| crystal | functional | remark | work of separation [J/m²] |
|---|---|---|---|
| C2/c CaAl₄O₇ (100) on R3̄m B₆As (101̄1) | ML-r²SCAN+rVV10 | this method failed a lab check | 1.28 |
| P-3m1 Sb2Te(0001) on Fm-3m NaCl(100) | ML-r²SCAN+rVV10 | this method failed a lab check | 0.21 |
| Fm3̄m KF (100) on Fm3̄m Co₂MnSn (100) | ML-r²SCAN+rVV10 | this method failed a lab check | 0.70 |
| I4/mmm CaO₂ (001) on R3̄m Sb (0001) | ML-r²SCAN+rVV10 | this method failed a lab check | 0.47 |
| P6₃/mmc Ti₂InN (0001) on Pnma MoO₃ (100) | ML-r²SCAN+rVV10 | this method failed a lab check | 4.80 |
| Fm-3m Ar(111) on I4/mmm Pa(110) | ML-r²SCAN+rVV10 | this method failed a lab check | 0.23 |
| P6₃/mmc Mg (0001) on Pnma BaBr₂ (101) | ML-r²SCAN+rVV10 | this method failed a lab check | 0.31 |
| Pbca ZnSb (100) on Fm3̄m PbTe (100) | ML-r²SCAN+rVV10 | this method failed a lab check | 0.39 |
| P2₁/c Pt₅Se₄ (001) on Fm3̄m Co₂MnAl (110), lattice match 3 | ML-r²SCAN+rVV10 | this method failed a lab check | 2.39 |
| Im-3m W(100) on I-42m Cu2CdGeTe4(001) | ML-r²SCAN+rVV10 | this method failed a lab check | 2.95 |
| Pa3̄ FeS₂ (100) on Pnma CsPbBr₃ (010) | ML-r²SCAN+rVV10 | this method failed a lab check | 0.70 |
| Pm3̄n Nb₃Te (111) on Fm3̄m Au (100), lattice match 3 | ML-r²SCAN+rVV10 | this method failed a lab check | 3.55 |